Machine-learning estimates, not calculations

With surrogate DFT (r2SCAN), we obtain for scandium interstitial migration in lanthanum oxide (La₂O₃) (P3̄m1, no. 164) (hexagonal, triply positive) a migration barrier of 1.53 eV. With ML-DFT (r2SCAN), we obtain for V_C-mediated K_C diffusion in silicon carbide (SiC) (F4̄3m, no. 216) (3C, singly positive) a migration barrier of 5.49 eV. Calculations on Ru migration by the interstitial mechanism in HfO2 (Pca21) (polar orthorhombic, charge +2) with ML-DFT (r2SCAN) yield a migration barrier of 3.15 eV. With ML-predicted DFT (r2SCAN), we obtain for arsenic interstitial migration in yttrium fluoride (YF₃) (Pnma, no. 62) (orthorhombic, singly positive) a migration barrier of 1.05 eV.